Rough figures, taken from calculations and perturbed at random

* MgO [Fm-3m], Ti substituting for Mg and a vacancy left by a missing O atom side by side: approximate HSE06 position of the +2/+1 level above the VBM 3.23 eV
* monoclinic ZrO2, 1NN complex of Cl at a site normally held by O with Mg on the Zr sublattice: approximate HSE06 (remark: the host may rearrange around Cl_O–Mg_Zr(+1)) (+3/+1) level measured from the valence band maximum 0.77 eV